Rough figures, taken from calculations and perturbed at random.

We report the approximate HSE06+SOC hole barrier from the first layer into the second layer for GaAs0.25Sb0.75/In0.5625Ga0.4375As0.8125Sb0.1875 on InP(001) as about 0.31 eV.
We report the approximate HSE06+SOC electron barrier from the first layer into the second layer for the interface of AlAs₁₋ₓPₓ (x = 0.625) with GaAs₁₋ₓPₓ (x = 0.6875) on a (001) GaAs substrate as 0.4 eV.
With the approximate HSE06 hybrid DFT functional, the metastable (0/-) acceptor level below the conduction band for an oxygen monovacancy neighboring yttrium on the hafnium site in zircon-type HfSiO₄ works out to 3.6 eV.
[approximate HSE06 hybrid DFT] The E_bind (neutral pair from neutral constituents, positive = bound) for B on Si's site next to a vacancy of Si in zinc-blende SiGe (F-43m, an ordered alloy) (remark: B_Si–v_Si can rearrange into a lower defect; B_Si(-1) can rearrange into a lower defect) is 0.6 eV.
The approximate r2SCAN+rVV10 work of separation for the GaN(110) (F4̄3m)/BaZnF₄(110) (Cmc2₁) interface is 1.71 J/m^2.
System: sulfur on the oxygen site neighboring nitrogen on the oxygen site in monoclinic HfO₂ (P2₁/c) (remark: the host may rearrange around N_O–S_O(+3); a level of N_O–S_O may be missing); functional: approximate HSE06 hybrid DFT; metastable (4+/3+) transition level below the conduction band: about 4.49 eV.
For silicon on the aluminum site neighboring scandium on the aluminum site in wurtzite AlN, the E_bind (neutral pair from neutral constituents, positive = bound) at the approximate HSE06 hybrid DFT level of theory is 0.86 eV.
We consider interstitial Cl at the Al₀.₂₅Ga₀.₇₅N/GaN(0001) interface (2.85×10¹⁴ atoms/cm²) (remark: a nearly equal site gives another shift), for which the approximate r2SCAN meta-GGA ΔE_seg (GaN bulk → interface) is about -0.09 eV.
Approximate r2SCAN+rVV10 with HSE06 band edges | Sc₂O₃(100) (Ia3̄) on top of Sc₄C₃(100) (I4̄3d) | hole barrier from the film into the substrate | -4.61 eV
Based on approximate r2SCAN meta-GGA, the (0/-) acceptor level above the valence band for a substitutional zinc impurity neighboring a substitutional germanium impurity in diamond cubic Si (Fd3̄m) is estimated at about 0.0 eV.
For the GaAs/amorphous Ga₀.₈Al₀.₂O₁.₅ interface (remark: a learned potential made the glass; this method failed its lab check), the valence-edge offset (barrier for holes) expected from approximate r2SCAN with hybrid band edges is 3.47 eV.
Applied to a nitrogen monovacancy neighboring lithium on the aluminum site in wurtzite AlN (P6₃mc), approximate HSE06 hybrid DFT gives the (0/-) acceptor level below the conduction band as about 3.19 eV.
Within approximate HSE06 hybrid DFT, the E_bind (neutral pair from neutral constituents, positive = bound) for a silicon–carbon divacancy in 3C-SiC (F4̄3m) (remark: v_Si can rearrange into a lower defect) comes to 4.0 eV.
The approximate HSE06 hybrid DFT value of the energy difference ΔE (N site in the bulk-like region of AlN minus main interfacial site) for the Se-on-N substitutional defect at the interface of AlN on (0001)-oriented GaN (2.85×10¹⁴ atoms/cm²) is about 0.7 eV.
The table lists the approximate r2SCAN+rVV10 with HSE06 band edges electron barrier from the bottom layer into the top layer for the WTe₂/ZrS₂ vdW heterojunction (remark: unreliable, as it has next to no gap) as 1.2 eV.
